Predictions of a model fitted to DFT for known or invented materials (not first-principles results)

Cu$_{5}$Be (No. 5) was studied in ML-r2SCAN, where its width of hyperbolic range equals 0.000 eV.